In3AuBa(110) slab [I4mm, No. 107]; ML-PBEsol; work function: 3.56 eV
Y4N3Br [P3m1, No. 156]; ML-r2SCAN+rVV10; bulk modulus: 122 GPa
Mn2Sr2OSe2F2 [I4/mmm, No. 139], v_F migration, ion charge: -1, path: the easiest; ML-r2SCAN on a learned potential's paths; migration barrier: 0.52 eV
strontium manganese trioxide (SrMnO3) [Pnma, No. 62], (011) surface plane; ML-r2SCAN; surface energy: 1.10 J/m²
NbTi2La2RbO10 [P4mm, No. 99]; ML-r2SCAN; hole mass: 3.18 m_e
In2GaP3 [I-4m2]; ML-r2SCANh (remark: without LO-TO splitting); highest zone-center phonon frequency: 363 cm⁻¹
Pa(SO4)2Cl [P-3m1], O vacancy, in the growth that favours it most; ML-r2SCAN with HSE06 band edges (remark: further charges may be stable); formation energy with Fermi level in mid gap: 0.78 eV
P63/mmc Tb(0001) on Pca21 Bi2MoO6(110); ML-r2SCAN+rVV10 with HSE06 band edges (remark: this method failed a lab check; 4f levels left out); electron barrier: 0.12 eV
a-SiO2-Y2O3-SrO (22 mol% Y2O3 and 12.2 mol% SrO, balance SiO2); ML-r2SCAN (remark: a learned potential made the glass); predicted gap with tail states: 4.61 eV
amorphous Si67Mg33 oxide; ML-r2SCAN+rVV10 (remark: a learned potential made the glass); formation energy: -2.97 eV/atom
TiHfCa2As4 [P2/m, No. 10]; ML-r2SCAN; shear modulus: 52 GPa
a-SnO2-WO3-TiO2 (23 mol% WO3 and 12 mol% TiO2, balance SnO2); ML-r2SCAN with HSE06's shift (remark: a learned potential made the glass; this method failed a lab check); predicted Tauc gap: 3.56 eV